In place of calculations or measurements, all entries below give a machine-learned model's estimate of what the named method would yield. Some random noise has been added.

The surrogate HSE06 result for the binding energy (drop in energy from two distant neutral defects to one neutral pair) of rutile SnO2 in which the O monovacancy has captured Cr at an interstitial site is 0.80 eV.
In surrogate HSE06, the neutral-pair binding energy associated with the 1NN complex of one Pt atom in place of a host Sn atom with a single Hf atom replacing Sn in SnO2 is about 0.2 eV.
Using surrogate HSE06, we find that the association energy (energy released on pairing, with all species neutral) for the nearest-neighbour pair of a single Ge atom replacing Ga and Fe on the Ga sublattice in GaN (P63mc) is 0.7 eV.
Our surrogate HSE06 estimate of the binding energy (drop in energy from two distant neutral defects to one neutral pair) for one Ni atom in place of a host Zr atom immediately neighbouring substitutional Ni on the Zr site in ZrO2 (P21/c) is 0.69 eV.
For the nearest-neighbour configuration of Se at a site normally held by N and one Sc atom in place of a host Ga atom in wurtzite GaN (remark: all defects neutral), the pair binding energy expected from surrogate HSE06 is 1.1 eV.
Q: What is the surrogate HSE06 neutral-pair binding energy (positive when the pair is more stable than its separate neutral parts) for a vacancy on the O sublattice in anatase TiO2 after capturing interstitial vanadium? A: 0.25 eV.
Note that the surrogate HSE06 neutral-state binding energy for the first-neighbour pair formed by an interstitial Pd atom and Mg at a site normally held by Zr in monoclinic ZrO2 is about 5.7 eV.
Estimated pairwise binding energy for Pt occupying one Ga site adjacent to the Ni-on-Ga substitution in GaAs (remark: all defects neutral) (surrogate HSE06): 0.2 eV.
Going by surrogate HSE06, the neutral-pair binding energy (positive when the pair is more stable than its separate neutral parts) for an extra Co atom between lattice sites directly beside F at an interstitial site in fluorite CeO2 should be about 3.2 eV.
Result for interstitial Cl paired with N on the O sublattice at nearest-neighbour distance in CeO2 (Fm-3m), surrogate HSE06 level, binding energy (neutral pair relative to its separate neutral parts, positive if bound): about 0.4 eV.
In this work, the pair stabilization energy (energy saved by combining two neutral defects into a neutral complex) for an interstitial Ni atom and the Br-on-O substitution on neighbouring sites in wurtzite BeO at the surrogate HSE06 level is -0.07 eV.
The table lists the surrogate HSE06 neutral-pair binding energy (positive when the pair is more stable than its separate neutral parts) for a pair of adjacent defects in In2O3 (Ia-3) comprising an extra Co atom between lattice sites and substitutional N on the O site as about 3.0 eV.
In the surrogate HSE06 description of a defect pair in monolayer MoS2 with a single Al adatom next to the Ta adatom, the neutral-state binding energy is 2.3 eV.
Here the defect binding energy (pair and separate parts all uncharged, positive means bound) for hexagonal La2O3 with substitutional H on the O site sitting right next to the In-on-La substitution is given by surrogate HSE06 as 0.30 eV.
For C on the O sublattice paired with the Sc interstitial at nearest-neighbour distance in α-Al2O3, the surrogate HSE06 defect binding energy (pair and separate parts all uncharged, positive means bound) is 7.5 eV.
Result for bixbyite Y2O3 with Zr at an interstitial site sitting right next to a single Te atom replacing O, surrogate HSE06 level, pair dissociation energy (energy needed to split the neutral pair into isolated neutral defects): 0.3 eV.
With exchange and correlation described by surrogate HSE06, the binding energy (energy released when two neutral defects form a neutral pair) for the nearest-neighbour configuration of Sb occupying one O site and an interstitial Ni atom in hafnon, HfSiO4 is 4.5 eV.
